Zn2WO5 (Ama2)
functional: ML-r²SCAN
volume: 13.0 Å³/atom

Mg7Hg8SnSe8S8 (No. 8)
functional: ML-HSEsol
volume: 26.0 Å³/atom

Sr4Ti4O11 (Amm2)
functional: ML-r²SCAN
volume: 12.6 Å³/atom

copper barium oxide CuBaO2 (No. 51)
functional: ML-r²SCAN+U
volume: 15.8 Å³/atom